Surrogate-model predictions

Within estimated DFT-HSE06, aluminum incorporated on the silicon sublattice neighboring rhenium incorporated on the silicon sublattice (Al_{Si}–Re_{Si}) in low quartz (SiO2) is found to have an Eb for Al_{Si} (q = 0) + Re_{Si} (q = +2) -> (Al_{Si}-Re_{Si}) (q = +2) (energy released on pairing) of 1.94 eV.

Within estimated DFT-r2SCAN, Lu_{i} migration in hexagonal ZnO in P6_3mc, hexagonal (wurtzite, charge state +3) is found to have a migration barrier of 1.17 eV.

P_{i} migration in monoclinic InGaZnO4 in P2/m, monoclinic (ordered crystalline, charge state +3) was studied in ML-DFT-HSE06, where its migration barrier equals 1.72 eV.

Tungsten incorporated on the zirconium sublattice neighboring interstitial lithium (W_{Zr}–Li_{i}) in monoclinic ordered Hf0.5Zr0.5O2 in Pc, monoclinic (compositionally ordered alloy) was studied in estimated DFT-HSE06, where its Eb for W_{Zr} (q = -1) + Li_{i} (q = +1) -> (W_{Zr}-Li_{i}) (q = 0) (energy released on pairing) equals 0.39 eV.

Within estimated DFT-HSE06, germanium incorporated on the gallium sublattice neighboring the gallium self-interstitial (Ge_{Ga}–Ga_{i}) in beta-Ga2O3 is found to have an Eb for Ge_{Ga} (q = +1) + Ga_{i} (q = +1) -> (Ge_{Ga}-Ga_{i}) (q = +2) (energy released on pairing) of -0.15 eV.

Ga on S's site next to interstitial H in 2H-MoS2 in P63/mmc was studied in surrogate DFT-HSE06, where its Eb for neutral defects (energy released on pairing) equals 1.51 eV.

Phosphorus incorporated on the silicon sublattice neighboring interstitial copper (P_{Si}–Cu_{i}) in zircon-type HfSiO4 was studied in ML-DFT-HSE06 (remark: shallow levels aren't counted), where its (3+/2+) charge transition level above the VBM equals 1.72 eV.

Au_{i} migration in cubic CaF2 in Fm-3m, cubic (fluorite-type, charge state +1) was studied in ML-DFT-r2SCAN, where its migration barrier equals 1.37 eV.

Migration of the C_{O}–Vac_{O} pair in trigonal GeO2 in P3_121, trigonal (α-quartz, charge state -2) was studied in estimated DFT-r2SCAN, where its migration barrier equals 3.47 eV.

Migration of the Br_{Te}–Vac_{Te} pair in cubic ZnTe in F-43m, cubic (zinc-blende, charge state +3) was studied in ML-DFT-r2SCAN, where its migration barrier equals 1.39 eV.

Iron incorporated on the aluminum sublattice neighboring strontium incorporated on the aluminum sublattice (Fe_{Al}–Sr_{Al}) in alpha-Al2O3 was studied in ML-predicted DFT-HSE06, where its Eb for neutral defects (energy released on pairing) equals 0.94 eV.

Indium incorporated on the gallium sublattice neighboring strontium incorporated on the gallium sublattice (In_{Ga}–Sr_{Ga}) in wurtzite GaN was studied in surrogate DFT-HSE06, where its Eb for neutral defects (energy released on pairing) equals -0.02 eV.

Within ML-DFT-HSE06, arsenic incorporated on the oxygen sublattice neighboring tin incorporated on the hafnium sublattice (As_{O}–Sn_{Hf}) in m-HfO2 (remark: shallow levels aren't counted) is found to have a (-/3-) charge transition level above the VBM of 4.9 eV.

As on W's site next to N on S's site in 2H-WS2 in P63/mmc was studied in ML-predicted DFT-HSE06, where its Eb for As_{W} (q = -1) + N_{S} (q = -1) -> (As_{W}-N_{S}) (q = -2) (energy released on pairing) equals -0.58 eV.

Zinc incorporated on the indium sublattice neighboring zirconium incorporated on the indium sublattice (Zn_{In}–Zr_{In}) in CuAu-type In0.5Ga0.5As (compositionally ordered alloy) was studied in ML-predicted DFT-HSE06, where its Eb for EF = Ev + Eg/2 (energy released on pairing) equals 0.26 eV.

Arsenic incorporated on the germanium sublattice neighboring interstitial lithium (As_{Ge}–Li_{i}) in zinc blende Si0.5Ge0.5 in F-43m, cubic (compositionally ordered alloy) was studied in ML-predicted DFT-HSE06, where its Eb for As_{Ge} (q = +1) + Li_{i} (q = +1) + 2 e⁻ -> (As_{Ge}-Li_{i}) (q = 0) (energy released on pairing) equals 0.16 eV.

Within surrogate DFT-HSE06, C on N's site next to Mn on Si's site in Si2N2O in Cmc21 is found to have an Eb for C_{N} (q = -1) + Mn_{Si} (q = -1) -> (C_{N}-Mn_{Si}) (q = -2) (energy released on pairing) of -0.92 eV.

Mn on Al's site next to Ti on Al's site in wurtzite AlN in P63mc was studied in estimated DFT-HSE06, where its Eb for neutral defects (energy released on pairing) equals 2.04 eV.

Within ML-estimated DFT-HSE06, iron incorporated on the silicon sublattice neighboring magnesium incorporated on the silicon sublattice (Fe_{Si}–Mg_{Si}) in beta-Si3N4 in P6_3/m, hexagonal is found to have an Eb for Fe_{Si} (q = -1) + Mg_{Si} (q = -2) -> (Fe_{Si}-Mg_{Si}) (q = -3) (energy released on pairing) of -1.05 eV.

Within ML-DFT-HSE06, scandium incorporated on the indium sublattice neighboring the oxygen self-interstitial (Sc_{In}–O_{i}) in cubic In2O3 (remark: shallow levels aren't counted) is found to have a (+/0) charge transition level above the VBM of 1.01 eV.

Boron at a substitutional site neighboring interstitial oxygen (B_{C}–O_{i}) in cubic C in Fd-3m, cubic was studied in ML-predicted DFT-HSE06 (remark: shallow levels aren't counted), where its (0/-) charge transition level above the VBM equals 1.14 eV.

Be_{i} migration in rhombohedral LiTaO3 in R3c, rhombohedral (rhombohedral, charge state +2) was studied in surrogate DFT-r2SCAN, where its migration barrier equals 0.95 eV.

Within estimated DFT-r2SCAN, Ga migration by the interstitial mechanism in ZnSe in F-43m (zinc-blende, charge +3) is found to have a migration barrier of 1.29 eV.

Migration of the Re_{Si}–Vac_{Si} pair in cubic Si in Fd-3m, cubic (diamond-cubic, charge state 0) was studied in surrogate DFT-r2SCAN, where its migration barrier equals 1.84 eV.